These calculated values have been blurred a little, so none is exact

crystal  space group  system  method  remark  result
4H-SiC  P63mc  Ga on Si's site next to Si on C's site  approximate HSE06  Ga_Si–Si_C can rearrange into a lower defect  binding energy (positive if bound) for Ga<sub>Si</sub> (q = -1) + Si<sub>C</sub> (q = 0) → (Ga<sub>Si</sub>-Si<sub>C</sub>) (q = -1) -0.16 eV
GaN  -  Ge<sub>Ga</sub>-F<sub>i</sub> associate  approximate HSE06  -  ε(+2/0) − E<sub>v</sub> 0.09 eV
theta-Al2O3  C2/m  Si on Al's site next to a vacancy of Al  approximate HSE06  the host may rearrange around Si_Al–v_Al(+1); the host may rearrange around Si_Al–v_Al(0)  ε(+1/0) − E<sub>v</sub> 0.96 eV
AlN  -  B<sub>Al</sub>-v<sub>Al</sub> associate  approximate HSE06  B_Al–v_Al can rearrange into a lower defect; v_Al can rearrange into a lower defect  binding energy (positive if bound) for B<sub>Al</sub> (q = 0) + v<sub>Al</sub> (q = 0) → (B<sub>Al</sub>-v<sub>Al</sub>) (q = 0) 0.59 eV
monoclinic ZrO<sub>2</sub>  P2<sub>1</sub>/c  Nb<sub>Zr</sub>-H<sub>i</sub> associate  approximate HSE06  -  acceptor ionization energy (0/-1) 4.15 eV
HfO2  Pca21  Sc on Hf's site next to Ti on Hf's site  approximate HSE06  -  binding energy (positive if bound) for Sc<sub>Hf</sub> (q = -1) + Ti<sub>Hf</sub> (q = -1) → (Sc<sub>Hf</sub>-Ti<sub>Hf</sub>) (q = -2) -0.03 eV